| crystal | functional | remark | estimated Tauc bandgap Eg [eV] |
|---|---|---|---|
| amorphous Ni34K25Si25Sr16 oxide | ML-r2SCAN with HSE06's shift | a learned potential made the glass; this method failed a lab check | 4.3 |